The numbers that follow are not calculations or measurements: all are machine-learned estimates of what the specified method would give. Some random noise has been added.

Turning to Bi on O's site next to interstitial S in rutile SnO2 (P42/mnm), the ML-estimated HSE06 pairing energy for neutral pair from neutral constituents (positive if bound) amounts to 1.9 eV.
Result for Nb on Si's site next to Zr on Si's site in zinc-blende SiGe (F-43m, an ordered alloy), ML-estimated HSE06 level, complex binding energy (neutral defects, positive = bound): 0.65 eV.
For the interfacial segregation energy (energy at the preferred interface site, taking the semiconductor interior as zero) of scandium at an interstitial site at the boundary between Si(001) and a film of Ta (remark: an idealized interface), ML-estimated r2SCAN yields -2.2 eV.
The entry for TiAl(101) on Pd-terminated PdCoO2(0001) with an amount of hydrogen equivalent to 0.20 ML trapped beneath the film (remark: not checked against measurements) records the ML-estimated r2SCAN work of separation (relaxed, with the impurity staying on whichever surface gives the lower energy) as 4.5 J m⁻².
In this work, the neutral-interstitial binding energy for one tantalum atom in an interstitial position added to a single Zn4V defect in diamond cubic Si (Fd-3m, #227) at the ML-estimated HSE06 level is 1.9 eV.
For a system consisting of the Ir(001)/IrO2(101) interface after the addition of oxygen impurities at 7.5e14 cm⁻² (remark: not checked against measurements), the ML-estimated r2SCAN relaxed separation work (lower of the values for leaving the impurity on the film or on the substrate) is 1.40 J m⁻².
The predicted bulk-to-interface transfer energy (dopant energy at the best interface site minus that in the semiconductor) for a single niobium interstitial at the interface of Ge(111) with an overlayer of Y3Si5 (remark: an idealized interface), using ML-estimated r2SCAN, is -2.58 eV.
Entry for V2C(111) coated with Nb(110), with a sheet density of 1.0e15 fluorine atoms per cm² at the boundary (remark: this method has passed no lab check, and failed one on pairs that react): ML-estimated r²SCAN+rVV10 impurity-modified work of separation = 1.54 J m⁻².
